Q: What does ML-DFT-r2SCAN give for Ba2Cu3O12 (space group P-1)?
A: The m_h* is 10 m_0.

Q: What does ML-r2SCAN+U+rVV10 give for CoSbI6 (space group C2)?
A: The m_h* is 1.3 m_0.

Task: estimate the ML-r2SCAN+rVV10 result for Si6H6LiBrO4 (space group P2_1/c).
Answer: m_h* 2.8 m_0

Q: What does ML-DFT-r2SCAN give for LiYH4 (space group P2_1/m)?
A: The m_h* is 0.6 m_0.